Output of a DFT surrogate

[ML-DD-RSH-CAM] triclinic O11PtRuSeSi (space group P-1), vacant O site (remark: further charges may be stable): donor level (0/1+) above E_v = 1.52 eV
[ML-HSE06] monoclinic I2MgN2 (space group C2/m), O incorporated on the I sublattice (remark: further charges may be stable): donor level (0/1+) above E_v = 0.86 eV
[ML-r²SCAN+rVV10 with HSE06 band edges] orthorhombic bismuthyl iodate (space group Pca21), native O interstitial (remark: further charges may be stable): donor level (0/1+) above E_v = 1.11 eV
[ML-r²SCAN with HSE06 band edges] orthorhombic Ca2HfO4 (space group Imma), Eu incorporated on the Ca sublattice (remark: further charges may be stable): donor level (0/1+) above E_v = 3.34 eV
[ML-r²SCAN with HSE06 band edges] tetragonal magnesium germanium diarsenide (space group I-42d), Fe incorporated on the Mg sublattice (remark: further charges may be stable): donor level (0/1+) above E_v = 0.20 eV
[ML-r²SCAN with HSE06 band edges] orthorhombic beryllium silicon nitride (space group Pna21), antisite Si on the N sublattice (remark: further charges may be stable): donor level (0/1+) above E_v = 2.75 eV
[ML-r²SCAN with HSE06 band edges] monoclinic BCuSTe (space group Cc), Mn incorporated on the Cu sublattice (remark: further charges may be stable): donor level (0/1+) above E_v = 1.51 eV
[ML-DD-RSH-CAM] tetragonal GeO6Sn2 (space group P42/mnm), H in an interstitial position (remark: further charges may be stable): donor level (0/1+) above E_v = 4.22 eV
[ML-r²SCAN with HSE06 band edges] monoclinic calcium selenate (space group C2/c), H in an interstitial position (remark: further charges may be stable): donor level (0/1+) above E_v = 3.17 eV
[ML-r²SCAN with HSE06 band edges] Li4Mg3O5 (space group R-3m), interstitial O (remark: further charges may be stable): donor level (0/1+) above E_v = 0.84 eV
[ML-HSE06] monoclinic dicalcium diarsenate (space group C2/m), antisite As on the Ca sublattice (remark: further charges may be stable): donor level (0/1+) above E_v = 3.67 eV
[ML-HSE06] orthorhombic Ga2HgS5Zn (space group Pna21), native S interstitial (remark: further charges may be stable): donor level (0/1+) above E_v = 0.84 eV
[ML-HSE06] NaGeAs (space group P63mc), interstitial As (remark: further charges may be stable): donor level (0/1+) above E_v = 0.14 eV
[ML-DD-RSH-CAM] rhombohedral silicon oxide phosphate (space group R-3), Nb incorporated on the Si sublattice (remark: further charges may be stable): donor level (0/1+) above E_v = 5.26 eV
[ML-HSE06] CaAl2HfO6 (space group P1), Mn on Ca's site (remark: further charges may be stable): donor level (0/1+) above E_v = 2.17 eV
[ML-DD-RSH-CAM] monoclinic C3H4O2N2 (space group C2/c), Cl incorporated on the O sublattice (remark: further charges may be stable): donor level (0/1+) above E_v = 4.00 eV
[ML-HSE06] orthorhombic Hg2MgS3 (space group Imm2), Gd incorporated on the Hg sublattice (remark: further charges may be stable; 4f levels left out): donor level (0/1+) above E_v = 1.55 eV
[ML-DD-RSH-CAM] La3InO6 (space group Cmc21), Sn on In's site (remark: further charges may be stable): donor level (0/1+) above E_v = 4.48 eV
[ML-DD-RSH-CAM] ZnSc2O4 (space group Fd-3m), interstitial H (remark: further charges may be stable): donor level (0/1+) above E_v = 5.54 eV
[ML-HSE06] tetragonal ordered Ga0.5In0.5As (space group P-4m2), antisite As on the In sublattice (remark: further charges may be stable): donor level (0/1+) above E_v = 0.62 eV
[ML-r²SCAN with HSE06 band edges] wurtzite-derived Mg2N3P, Al incorporated on the Mg sublattice (remark: further charges may be stable): donor level (0/1+) above E_v = 4.45 eV
[ML-HSE06] VO(PO4) (space group P4/n), Si on V's site (remark: further charges may be stable): donor level (0/1+) above E_v = 0.83 eV
[ML-r²SCAN with HSE06 band edges] orthorhombic Ba2Sn (space group Pnma), As incorporated on the Sn sublattice (remark: further charges may be stable): donor level (0/1+) above E_v = 0.29 eV
[ML-HSE06] monoclinic ordered In0.125Al0.875N (space group Cm), Zn incorporated on the Al sublattice (remark: further charges may be stable): donor level (0/1+) above E_v = 0.07 eV